Calculated results with some random noise added

{"compound": "baddeleyite (zirconium dioxide)", "system": "gallium-for-zirconium substitution complexed with a nitrogen-for-oxygen substitution (Ga_{Zr}–N_{O})", "method": "approximate HSE06", "binding energy (positive if they attract) (Ga_Zr(-1) + N_O(+4) → Ga_Zr–N_O(+3)) [eV]": 2.5}